Rough figures, taken from calculations and perturbed at random

compound & space group & system & functional & remark & result \\
\hline
HfO2 & Pca21 & substitutional Ta on the Hf site with a single Mg atom replacing Hf as its nearest neighbour & approximate HSE06 & some electrons of Mg_Hf–Ta_Hf(-5) may be the host's own; Mg_Hf–Ta_Hf(-5) may not be converged & -2/-5 ionization level above the VBM 5.57 eV \\
monoclinic ZrO2 & - & V_O vacancy next to a H_i interstitial & approximate HSE06 & the atom fills the vacancy & ε(0/-1) referenced to the valence band edge 4.5 eV \\
HfZrO4 & Pc & Si_Hf-W_Hf pair, an ordered alloy & approximate HSE06 & - & transition level above valence band (0/-1) 4.1 eV \\
rock-salt MgO & - & F at a site normally held by O with the V_O defect as its nearest neighbour & approximate HSE06 & - & +2/+1 ionization level above the VBM 3.68 eV \\
4H-SiC & - & Al on Si's site next to B on C's site & approximate HSE06 & - & E(+4/0) − E_VBM -0.3 eV \\
beta-Si3N4 & P63/m & C_Si-O_i complex & approximate HSE06 & C_Si–O_i(0) can rearrange into a lower defect; C_Si–O_i can rearrange into a lower defect & energy of the 0/-2 transition above the valence band top 2.54 eV \\
hexagonal La2O3 & - & N atom occupying an O site & approximate HSE06 & the host may rearrange around N_O(+7); N_O(+7) may not be converged; the host may rearrange around N_O(+5); N_O(+5) may not be converged & transition level above valence band (+7/+5) 0.69 eV \\
alpha-quartz SiO2 & - & Ge_Si substitutional defect paired with Al occupying one Si site at nearest-neighbour distance & approximate HSE06 & - & 0/-1 level relative to the VBM 0.94 eV \\
bixbyite In2O3 & - & 1NN complex of a single In vacancy with Ti occupying one In site & approximate HSE06 & the host may rearrange around Ti_In–v_In(+2); the host may rearrange around Ti_In–v_In(+1) & transition level above valence band (+2/+1) 0.14 eV \\
diamond cubic Si & Fd-3m & Bi on Si's site next to C on Si's site & approximate HSE06 & - & transition level above valence band (+1/0) 0.48 eV \\
α-Al2O3 & - & C_Al-Hf_Al pair & approximate HSE06 & C_Al–Hf_Al(-2) has rearranged away from the named sites; C_Al–Hf_Al(-3) has rearranged away from the named sites; the host may rearrange around C_Al–Hf_Al(-3) & transition level above valence band (-2/-3) 6.34 eV \\
sinoite (Si2N2O) & - & vacancy on the Si sublattice and a vacancy left by a missing N atom on neighbouring sites & approximate HSE06 & v_N–v_Si(-1) can rearrange into a lower defect; v_N–v_Si can rearrange into a lower defect & transition level above valence band (0/-1) 2.17 eV \\
hexagonal BN & - & N_B-V_B pair & approximate HSE06 & the host may rearrange around N_B–v_B(-3); N_B–v_B(-3) may not be converged & -2/-3 level relative to the VBM 4.73 eV \\
zinc-blende GaAs & F-43m & complex of In on the Ga sublattice and a vacant Ga site at nearest-neighbour separation & approximate HSE06 & In_Ga–v_Ga can rearrange into a lower defect & energy of the -1/-2 transition above the valence band top 0.64 eV \\
rhombohedral LaAlO3 & - & Al monovacancy as a nearest neighbour of the N_O substitutional defect & approximate HSE06 & the host may rearrange around N_O–v_Al(+4) & energy of the +4/+2 transition above the valence band top 1.67 eV \\
wurtzite AlN & P63mc & O on N's site next to a vacancy of N & approximate HSE06 & - & +1/0 level, VBM-referenced 4.02 eV \\
wurtzite GaN & - & C substituting for N next to substitutional Fe on the Ga sublattice & approximate HSE06 & - & ε(0/-1) − E_V 1.95 eV \\
bixbyite Sc2O3 & - & nearest-neighbor pair of a H_i interstitial and a N atom occupying an O site & approximate HSE06 & - & 0/-2 charge-state transition energy above the VBM 4.35 eV \\
hafnon, HfSiO4 & - & Si-on-Hf substitution paired with Y at a site normally held by Hf at nearest-neighbour distance & approximate HSE06 & the host may rearrange around Si_Hf–Y_Hf(+1) & transition level above valence band (+1/0) 1.09 eV \\
zinc-blende InP & - & 1NN complex of Mg at a site normally held by In with the C_P substitutional defect & approximate HSE06 & the host may rearrange around C_P–Mg_In(+2) & ε(+2/-1) referenced to the valence band edge 0.06 eV \\
molybdenite (MoS2) & P63/mmc & N-on-S substitution in the first coordination shell of the V_Mo defect & approximate HSE06 & the host may rearrange around N_S–v_Mo(-2); the host may rearrange around N_S–v_Mo(-3); N_S–v_Mo(-3) may not be converged; N_S–v_Mo can rearrange into a lower defect & (-2/-3) level measured from the valence band maximum 1.28 eV \\
bixbyite Y2O3 & - & complex of Si substituting for Y and Si on the Y site & approximate HSE06 & the host may rearrange around Si_Y–Si_Y(+4) & transition level for +4/+3 relative to the VBM 0.18 eV \\
diamond & - & 1NN complex of the Be-on-C substitution with the Ge-on-C substitution & approximate HSE06 & - & transition level for -1/-2 relative to the VBM 4.5 eV \\
wurtzite ZnO & - & Cl on O's site next to a vacancy of Zn & approximate HSE06 & - & transition level above valence band (+1/0) 0.87 eV \\
anatase TiO2 & - & nearest-neighbour configuration of Al at a site normally held by Ti and N on the O sublattice & approximate HSE06 & - & transition level above valence band (+4/+1) 2.67 eV \\
germanium & - & complex of a gallium atom occupying a germanium site and a sulfur atom occupying a germanium site & approximate HSE06 & - & energy of the +1/0 transition above the valence band top 0.28 eV \\
ZrSiO4 & I41/amd & first-neighbour pair formed by a vacancy on the O sublattice and a vacancy on the Si sublattice & approximate HSE06 & v_O–v_Si(+2) can rearrange into a lower defect; the host may rearrange around v_O–v_Si(+2); the host may rearrange around v_O–v_Si(+1); v_O–v_Si can rearrange into a lower defect & +2/+1 charge-state transition energy above the VBM 1.98 eV \\
β-Ga2O3 & C2/m & nearest-neighbour pair of one Fe atom in place of a host Ga atom and an interstitial H atom & approximate HSE06 & - & thermodynamic charge transition level (+2/+1) from the valence band 0.43 eV \\
bulk 2H-WSe2 & - & substitutional nitrogen on the selenium sublattice paired with tantalum replacing a tungsten atom & approximate HSE06 & - & transition level above valence band (-1/-2) 0.67 eV \\
wurtzite BeO & - & H at an interstitial site next to an empty O lattice site & approximate HSE06 & the atom fills the vacancy & location of ε(+1/-1) above the valence band edge 6.97 eV \\